Values estimated by a neural network for possibly hypothetical materials (not calculations):

largely disordered Lu3Ir on amorphous ZrO2 / ML-r2SCAN (remark: a learned potential made the glass; this method failed a lab check) / effective work function: 3.52 eV
a-Al₂O₃ covered by BaSb / ML-r2SCAN (remark: a learned potential made the glass; this method failed a lab check) / effective work function: 3.40 eV
a-HfO₂ covered by MoW / ML-r2SCAN (remark: a learned potential made the glass; this method failed a lab check) / effective work function: 3.85 eV
a-Al₂O₃ covered by MgPt / ML-r2SCAN (remark: a learned potential made the glass; this method failed a lab check) / effective work function: 3.81 eV
a-ZrO₂ covered by In₃Mn / ML-r2SCAN (remark: a learned potential made the glass; this method failed a lab check) / effective work function: 4.01 eV
crystalline Nb3MoC4 on amorphous HfSiO4 with 4.5 O/nm² between them / ML-r2SCAN (remark: a learned potential made the glass; this method failed a lab check) / effective work function: 4.39 eV
a-Al₂O₃ covered by largely disordered RuZr, interfacial oxygen 7 nm⁻² / ML-r2SCAN (remark: a learned potential made the glass; this method failed a lab check) / effective work function: 3.96 eV
a-HfO₂ covered by Sr₃Hf, interfacial oxygen 2 nm⁻² / ML-r2SCAN (remark: a learned potential made the glass; this method failed a lab check) / effective work function: 3.26 eV
Au3Nb on amorphous HfO2 with 7 O/nm² between them / ML-r2SCAN (remark: a learned potential made the glass; this method failed a lab check) / effective work function: 5.51 eV
a-ZrO₂ covered by crystalline Tc₃ScN₄, interfacial oxygen 2 nm⁻² / ML-r2SCAN (remark: a learned potential made the glass; this method failed a lab check) / effective work function: 4.33 eV
a-HfO₂ covered by crystalline Lu₃Mg, interfacial oxygen 2 nm⁻² / ML-r2SCAN (remark: a learned potential made the glass; this method failed a lab check) / effective work function: 3.36 eV
a-Al₂O₃ covered by AlFe / ML-r2SCAN (remark: a learned potential made the glass; this method failed a lab check) / effective work function: 3.64 eV
largely disordered Hf3Rh on amorphous ZrO2 with 2 O/nm² between them / ML-r2SCAN (remark: a learned potential made the glass; this method failed a lab check) / effective work function: 3.57 eV
a-Al₂O₃ covered by HfLu, interfacial oxygen 4.5 nm⁻² / ML-r2SCAN (remark: a learned potential made the glass; this method failed a lab check) / effective work function: 3.33 eV
a-ZrO₂ covered by RhHf / ML-r2SCAN (remark: a learned potential made the glass; this method failed a lab check) / effective work function: 3.82 eV
a-ZrO₂ covered by Pb₃Ca / ML-r2SCAN (remark: a learned potential made the glass; this method failed a lab check) / effective work function: 3.64 eV
a-ZrO₂ covered by AgRu / ML-r2SCAN (remark: a learned potential made the glass; this method failed a lab check) / effective work function: 4.07 eV
a-HfSiO₄ covered by largely disordered PtGa / ML-r2SCAN (remark: a learned potential made the glass; this method failed a lab check) / effective work function: 4.58 eV
a-SiO₂ covered by crystalline W₃Lu / ML-r2SCAN (remark: a learned potential made the glass; this method failed a lab check) / effective work function: 3.82 eV
a-HfSiO₄ covered by crystalline Zr₃VN₄ / ML-r2SCAN (remark: a learned potential made the glass; this method failed a lab check) / effective work function: 3.74 eV
a-Al₂O₃ covered by CuMo / ML-r2SCAN (remark: a learned potential made the glass; this method failed a lab check) / effective work function: 3.97 eV
a-HfO₂ covered by crystalline V₃Cr / ML-r2SCAN (remark: a learned potential made the glass; this method failed a lab check) / effective work function: 3.79 eV
WCd on amorphous Al2O3 / ML-r2SCAN (remark: a learned potential made the glass; this method failed a lab check) / effective work function: 3.95 eV
crystalline Zr3TiC4 on amorphous ZrO2 / ML-r2SCAN (remark: a learned potential made the glass; this method failed a lab check) / effective work function: 4.32 eV